Within ML-r²SCAN, non-crystalline Fe-P-Co (14 at.% P and 12 at.% Co, balance Fe) (remark: a learned potential made the glass; the modulus is about 15% above a fully relaxed glass's) is found to have a Young's modulus of 149 GPa.
Within ML-r²SCAN+rVV10, amorphous Ti66Al25Mo9 oxide (remark: a learned potential made the glass) is found to have a Young's modulus of 123 GPa.
Within ML-r²SCAN+rVV10, glassy C:H (63 at.% H, ρ = 1.779 g/cm³) (remark: a learned potential made the glass) is found to have a Young's modulus of 91 GPa.
Within ML-r²SCAN+rVV10, glassy silicon titanium phosphorus calcium oxide (Si$_{0.6}$Ti$_{0.24}$P$_{0.08}$Ca$_{0.08}$O$_{1.96}$) (remark: a learned potential made the glass) is found to have a Young's modulus of 64 GPa.
glassy Ge-S-Ga-Te (28 at.% S, 22 at.% Ga and 14 at.% Te, balance Ge) was studied in ML-r²SCAN+rVV10 (remark: a learned potential made the glass), where its Young's modulus equals 49 GPa.
glassy titanium calcium oxide (Ti$_{0.73}$Ca$_{0.27}$O$_{1.73}$) was studied in ML-r²SCAN+rVV10 (remark: a learned potential made the glass), where its Young's modulus equals 105 GPa.
Within ML-r²SCAN, non-crystalline Fe-Zr-Al (29 at.% Zr and 8 at.% Al, balance Fe) (remark: a learned potential made the glass; the modulus is about 15% above a fully relaxed glass's) is found to have a Young's modulus of 108 GPa.
glassy niobium tantalum germanium oxide (Nb$_{0.49}$Ta$_{0.28}$Ge$_{0.23}$O$_{2.385}$) was studied in ML-r²SCAN+rVV10 (remark: a learned potential made the glass), where its Young's modulus equals 69 GPa.
Within ML-r²SCAN, non-crystalline Fe-Nb-Al-Ba (14 at.% Nb, 14 at.% Al and 13 at.% Ba, balance Fe) (remark: a learned potential made the glass; the modulus is about 15% above a fully relaxed glass's) is found to have a Young's modulus of 66 GPa.
amorphous Si76B16P8 oxide was studied in ML-r²SCAN+rVV10 (remark: a learned potential made the glass), where its Young's modulus equals 55 GPa.
glassy Se-In-Zr (32 at.% In and 8 at.% Zr, balance Se) was studied in ML-r²SCAN+rVV10 (remark: a learned potential made the glass), where its Young's modulus equals 36 GPa.
glassy Ge-Si-As (35 at.% Si and 20 at.% As, balance Ge) was studied in ML-r²SCAN+rVV10 (remark: a learned potential made the glass), where its Young's modulus equals 80 GPa.